These calculated values have been blurred a little, so none is exact.

The table lists the approximate HSE06 binding energy Eb (neutral pair from neutral constituents, > 0 is attractive) for a Mg–Mg defect pair (Mg_In–Mg_In) in cubic diindium trioxide as about 1.2 eV.
If you need the binding energy Eb (neutral pair from neutral constituents, > 0 is attractive) for a Mg–F defect pair (Mg_Zn–F_i) in indium gallium zinc oxide (P2/m, No. 10, an ordered alloy) (remark: Mg_Zn–F_i can rearrange into a lower defect; F_i can rearrange into a lower defect), approximate HSE06 gives 0.25 eV.
With approximate HSE06, the binding energy Eb (neutral pair from neutral constituents, > 0 is attractive) for a Hf–W defect pair (Hf_In–W_In) in indium gallium zinc oxide (P2/m, No. 10, an ordered alloy) is -0.1 eV.
Density functional theory with approximate HSE06 puts the binding energy Eb (neutral pair from neutral constituents, > 0 is attractive) for P on Ge's site next to Y on Ge's site in α-quartz GeO2 (P3121) (remark: Y_Ge can rearrange into a lower defect) at 5.0 eV.
Method: approximate HSE06; property: binding energy Eb (neutral pair from neutral constituents, > 0 is attractive); structure: an Al–Li defect pair (Al_Zn–Li_Zn) in zinc monoxide (remark: a level of Li_Zn(0) may be missing; Li_Zn probably holds its hole too weakly here); value: about 3.05 eV.
The binding energy Eb (neutral pair from neutral constituents, > 0 is attractive) for Se on P's site next to Sn on In's site in zinc-blende InP (F-43m), according to approximate HSE06, is -1.0 eV.
Checked the approximate HSE06 binding energy Eb (neutral pair from neutral constituents, > 0 is attractive) for a Te–vacancy defect pair (Te_P–Va_P) in gallium monophosphide (remark: Te_P–v_P can rearrange into a lower defect; v_P can rearrange into a lower defect) and got about 2.43 eV.
Density functional theory with approximate HSE06 puts the binding energy Eb (neutral pair from neutral constituents, > 0 is attractive) for a Be–Si defect pair (Be_B–Si_B) in cubic boron monoarsenide (F-43m, No. 216) at 2.21 eV.
Within approximate HSE06, the binding energy Eb (neutral pair from neutral constituents, > 0 is attractive) for a Hf–S defect pair (Hf_Ga–S_O) in monoclinic gallium sesquioxide comes to -0.01 eV.
Here the binding energy Eb (neutral pair from neutral constituents, > 0 is attractive) for a B–vacancy defect pair (B_Si–Va_N) in β-trisilicon tetranitride is given by approximate HSE06 as about 5.30 eV.
In approximate HSE06, the binding energy Eb (neutral pair from neutral constituents, > 0 is attractive) associated with a vacancy of Sc next to interstitial H in cubic Sc2O3 (Ia-3) is about 5.54 eV.
Note on a Fe–vacancy defect pair (Fe_Ga–Va_Ga) in gallium mononitride: binding energy Eb (neutral pair from neutral constituents, > 0 is attractive) with approximate HSE06 is 0.19 eV.
The approximate HSE06 functional places the binding energy Eb (neutral pair from neutral constituents, > 0 is attractive) for a Mg–Mg defect pair (Mg_Ga–Mg_Ga) in gallium monophosphide at 0.1 eV.
Modelling a Ge–N defect pair (Ge_Al–N_O) in α-aluminum(III) oxide (R-3c, No. 167) with approximate HSE06, one finds that the binding energy Eb (neutral pair from neutral constituents, > 0 is attractive) is 4.36 eV.
Modelling a C–F defect pair (C_O–F_O) in hafnium(IV) oxide (Pca21, No. 29) with approximate HSE06, one finds that the binding energy Eb (neutral pair from neutral constituents, > 0 is attractive) is about 2.9 eV.
Within approximate HSE06, the binding energy Eb (neutral pair from neutral constituents, > 0 is attractive) for Zn on Al's site next to Zn on Al's site in wurtzite AlN (P63mc) comes to 0.17 eV.
Within the approximate HSE06 approximation, the binding energy Eb (neutral pair from neutral constituents, > 0 is attractive) for a Si–H defect pair (Si_Ga–H_i) in gallium monophosphide takes the value about 2.34 eV.
In this work, the binding energy Eb (neutral pair from neutral constituents, > 0 is attractive) for a C–Ti defect pair (C_O–Ti_Hf) in ferroelectric orthorhombic hafnium(IV) oxide at the approximate HSE06 level is 1.69 eV.
